Machine-learning estimates, not calculations

Compound; Space group; Case; Theory; Remark; Result
bixbyite In2O3; Ia-3; Be on In's site next to interstitial F; ML-HSE06 hybrid DFT; shallow levels aren't counted; (−/2−) level's depth below the conduction band minimum 0.65 eV
cubic yttrium(III) oxide; -; F–Cu defect pair (F_i–Cu_Y); surrogate HSE06 hybrid DFT; shallow levels aren't counted; (0/−) level's depth below the conduction band minimum 4.37 eV
hafnium dioxide; Pca2_1, #29; In–Al defect pair (In_Hf–Al_Hf); ML-HSE06 hybrid DFT; shallow levels aren't counted; (0/2−) level's depth below the conduction band minimum 4.64 eV
HfSiO4; I41/amd; In on Hf's site next to Mn on Si's site; ML-estimated HSE06 hybrid DFT; shallow levels aren't counted; (2+/+) level's depth below the conduction band minimum 6.49 eV